## K₂SnBr₆ in Fm-3m, (100) surface plane
ML-r²SCAN results
ionization potential: 6.61 eV

## V2P4Te13 in P-1, (10-1) surface
ML-r²SCAN+rVV10 results
ionization potential: 4.93 eV

## Ac₂LaGa₃Te₉ in C2/m, (11-2) surface plane
ML-r²SCAN+rVV10 results
ionization potential: 5.20 eV

## Li2TeO4 in P4122, (100) surface
ML-r²SCAN results
ionization potential: 6.61 eV